ML-r2SCAN meta-GGA gives SrCaB₂Te₅ [#2] a predicted ∂Eg/∂(ln V) of 2.38 eV.